Surrogate-model predictions

α-Al2O3, extra, interstitial copper atom beside zirconium at an aluminum site by ML-predicted HSE06 => binding energy (positive if they attract) (between neutral defects) 2.14 eV